Source of all values: a machine-learned model estimating the named method's output, not calculations or measurements. Some random noise has been added.

The value we adopt for the ML-predicted r2SCAN+rVV10 relaxed work of separation (cost per unit area of detaching the film, with the impurity on the more favourable face) of a layer of Pt(001) on a substrate of delafossite-type PtCoO2(11-20) with C at a coverage of 0.82 ML sandwiched between them (remark: this method has passed no lab check, and failed one on pairs that react) is 2.5 J/m2.
Note that the ML-predicted HSE06 binding energy (cost of moving the two defects far apart, all species neutral) for a single F interstitial and N on the O sublattice in adjacent positions in the GeO2 (P3121) lattice is 2.4 eV.
Within the ML-predicted HSE06 approximation, the pairwise binding energy for Y at a site normally held by Al paired with As occupying one O site at nearest-neighbour distance in LaAlO3 (R-3c) (remark: all defects neutral) takes the value -0.68 eV.
For reference, the ML-predicted HSE06 neutral binding energy (referenced to the two isolated neutral defects, positive if pairing is favoured) for one Na atom in an interstitial position next to Sr occupying one Ge site in Ge is 1.3 eV.
Q: What is the ML-predicted r2SCAN+rVV10 work of separation after relaxation for the Ta(110)/N-ended ε-Fe2N-type Ta2N(-12-11) junction incorporating 0.23 ML of S (remark: this method has passed no lab check, and failed one on pairs that react)? A: 3.1 J/m2.
Property: association energy (energy released on pairing, with all species neutral); system: the Na interstitial adjacent to the Pd-on-Si substitution in Si (Fd-3m); ML-predicted HSE06 value: 1.3 eV.
ML-predicted HSE06 defect binding energy (pair and separate parts all uncharged, positive means bound) for an added O atom on top of the layer in the first coordination shell of Cl at a site normally held by Se in monolayer WSe2: about 2.2 eV.
For a system consisting of an extra Al atom between lattice sites at an interface site in the Pt3Ga/Si(001) stack (remark: an idealized interface), the ML-predicted r2SCAN segregation energy (negative when the best interface site is more stable than a site inside the semiconductor) is -3.13 eV.
Property: complex binding energy (sum of the two neutral formation energies minus that of the neutral pair); system: F at a site normally held by Si adjacent to a single Nb interstitial in SiGe, ordered as zinc blende (the real alloy is random); ML-predicted HSE06 value: about 2.2 eV.
For the nearest-neighbour configuration of a single In atom replacing Si and substitutional N on the Ge site in SiGe, ordered as zinc blende (the real alloy is random), we find the ML-predicted HSE06 association energy (energy released on pairing, with all species neutral) to be 1.9 eV.
